Properties predicted by machine learning for known or invented materials:

Ge2Se3 (C2/c)
functional: ML-r2SCAN and r2SCAN+rVV10
highest polar LO phonon frequency: 301 cm⁻¹

CsZr14Te8Pd2Se7 (R-3m)
functional: ML-DFT (r2SCAN)
unscreened free-carrier plasma energy ħω_p: 2.12 eV